# Surrogate-model predictions for possibly hypothetical materials

Task: estimate the ML-r2SCAN result for orthorhombic lutetium niobate (Pbcn, No. 60).
Answer: valence-band Fröhlich constant 3.9